Rough figures, taken from calculations and perturbed at random

approximate HSE06 gives the Li_Ga-Zn_Ga pair in wurtzite GaN (remark: the host may rearrange around Li_Ga–Zn_Ga(0)) a 0/-1 level, VBM-referenced of 0.95 eV.